Estimated by a model fitted to DFT

At the ML-r²SCAN+rVV10 level, P63/mmc AuSn(0001) on Fm-3m HgPo(100) shows a work of separation of 1.45 J m-2.